Rough figures, taken from calculations and perturbed at random.

For the conduction-band edge of YPtSb above that of ZnS for the half-Heusler YPtSb(110)/cubic ZnS(110) heterojunction, the approximate r2SCAN+rVV10 with HSE06 band edges value is about -0.74 eV.
The approximate HSE06 prediction for the charge-state transition level (0/−) under the CBM of a defect pair of Ag at the Zn position and a Zn vacancy in zinc-blende ZnS (remark: the host may rearrange around Ag_Zn–v_Zn(0); Ag_Zn–v_Zn can rearrange into a lower defect) is about 2.35 eV.
The approximate HSE06 result for the E_bind (EF at midgap, > 0 is attractive) of a defect pair of Si at the Ge position and a Ge vacancy in hexagonal germania (remark: Si_Ge–v_Ge(0) has rearranged away from the named sites; the host may rearrange around Si_Ge–v_Ge(0); Si_Ge–v_Ge can rearrange into a lower defect; v_Ge can rearrange into a lower defect) is 0.02 eV.
We consider a defect pair of F at the O position and Y at the Ge position in quartz-type germania, for which the approximate PBE0 charge-state transition level (+/0) referenced to the VBM is 1.48 eV.
Result for Ga on Al's site next to Si on Al's site in alpha-Al2O3 (R-3c), approximate HSE06 level, metastable charge-state transition level (−/2−) under the CBM: about -0.02 eV.
The table lists the approximate r2SCAN ΔE relative to the closest pair (lowest found, q = +2, d = 4.34 Å) for a defect pair of F at the O position and P at the Si position in zircon-type hafnium orthosilicate as about -1.11 eV.
At the approximate r2SCAN+rVV10 with HSE06 band edges level, the n-type SBH for trigonal ZrSe₂(0001) with a rutile-type RuO₂(110) overlayer (remark: this method failed a lab check: a barrier's change between two metals on one substrate) is about 0.74 eV.
The valence-band edge of NiO above that of ZnGa₂O₄ that approximate r2SCAN+rVV10 with HSE06 band edges assigns to the rock-salt NiO(100)/cubic ZnGa₂O₄(100) heterojunction is 2.08 eV.
With approximate r2SCAN with HSE06 band edges, the p-type SBH for an Y₃Si₅/Si(111) Schottky contact, with interfacial Se (remark: this method failed its lab check) is about 0.8 eV.
Density functional theory with approximate r2SCAN with HSE06 band edges puts the p-type SBH for the interface between crystalline WZrC₂ and ZrO₂, with 4.5 interfacial O atoms per nm² (remark: a learned potential made the glass; doubtful) at about 3.95 eV.
Density functional theory with approximate HSE06 puts the E_bind (neutral defects, > 0 is attractive) for a defect pair of Hf at the Al position and O at the N position in 2H-aluminum nitride at 1.4 eV.
Next is WTe₂/MoTe₂ bilayer (remark: this method failed a lab check: barrier for holes), where approximate r2SCAN+rVV10 with HSE06 band edges puts the valence-band edge of MoTe₂ above that of WTe₂ at about -0.16 eV.
The table lists the approximate r2SCAN with HSE06 band edges p-type SBH for the interface between crystalline PdZn and HfSiO₄ (remark: a learned potential made the glass; doubtful) as 3.97 eV.
Method: approximate HSE06+SOC; property: valence-band edge of Al₀.₇₅Ga₀.₂₅P above that of Al₀.₁₂₅Ga₀.₈₇₅P; structure: the AlₓGa₁₋ₓP (x = 0.75)/AlₓGa₁₋ₓP (x = 0.125) interface on a (001) GaP substrate; value: -0.4 eV.
If you need the energy of the substitutional solute deep inside the Si region, relative to the primary interface site for Sb in place of Ge or Si at the interface of Si0.5Ge0.5 on Si(001) (1.69×10¹⁴ per cm²) (remark: the alloy is an ordered stand-in), approximate r2SCAN gives about 0.0 eV.
